Surrogate-model predictions

Task: estimate the ML-predicted DFT-r2SCAN result for the Sn–vacancy pair moving on the Si sublattice in 4H-carborundum (P63mc, No. 186) (1- charge state).
Answer: migration barrier 3.71 eV